# Estimates from a network trained on simulations for possibly hypothetical materials

Task: estimate the ML-r2SCAN with spin–orbit coupling result for C4H7AgN2O3 (#20).
Answer: valence spin splitting 0.15 meV

Task: estimate the ML-r2SCAN with spin–orbit coupling result for potassium magnesium tin fluoride (K4MgSnF10) (#55).
Answer: valence spin splitting 0.00 meV

Task: estimate the ML-r2SCAN with spin–orbit coupling result for rubidium lithium indium oxide (Rb2Li3InO4) (#72).
Answer: valence spin splitting 0.00 meV

Task: estimate the ML-r2SCAN with spin–orbit coupling result for K3V5O14 (potassium pentavanadate) (#157).
Answer: valence spin splitting 0.00 meV

Q: What does ML-r2SCAN with spin–orbit coupling give for BaRh2Ge2O8 (#14)?
A: The valence spin splitting is 0.00 meV.

Task: estimate the ML-r2SCAN with spin–orbit coupling result for calcium indium palladium fluoride (Ca3In2PdF14) (#146).
Answer: valence spin splitting 0.61 meV

Task: estimate the ML-r2SCAN with spin–orbit coupling result for Nb(S2)(P2S6) (#64).
Answer: valence spin splitting 0.00 meV

Q: What does ML-r2SCAN with spin–orbit coupling give for CsRbWS2O2 (#4)?
A: The valence spin splitting is 0.08 meV.

Task: estimate the ML-r2SCAN with spin–orbit coupling result for HgCd(SThN)4 (#82).
Answer: valence spin splitting 13.60 meV

Q: What does ML-r2SCAN with spin–orbit coupling give for copper actinium sulfide (CuAcS2) (#10)?
A: The valence spin splitting is 0.00 meV.

Task: estimate the ML-r2SCAN with spin–orbit coupling result for AuSO2F (P21/m).
Answer: valence spin splitting 0.00 meV

Q: What does ML-r2SCAN with spin–orbit coupling give for radium lutetium bismuth oxide (Ra2LuBiO6) (#148)?
A: The valence spin splitting is 0.00 meV.